ML-HSE06 with spin–orbit coupling predicts that the InAs0.25P0.75–In0.875Al0.125As0.125P0.875 heterointerface, pseudomorphic on AlAs0.25Sb0.75(110) (remark: this method failed a lab check) has a valence-band offset (first layer minus the second layer) of 0.06 eV.
ML-r²SCAN gives the a-SiO2/a-HfO2 heterostructure with a ternary oxide interlayer of 50 cation% Ag and 50 cation% Na (remark: a learned potential made the glass; this method failed a lab check; the HfO2 is largely crystalline) a ΔV_T of -1.297 V.